Hf3Ta3N10 (space group No. 1), V_N^0, N-rich
functional: ML-r2SCAN
E_form: -0.77 eV

TeMoW2Se4O4 (space group P-6), Se on O's site, in the growth that favours it most
functional: ML-r²SCAN+rVV10 with HSE06 band edges
remark: further charges may be stable
ΔHf (EF = E_VBM + Eg/2): 1.30 eV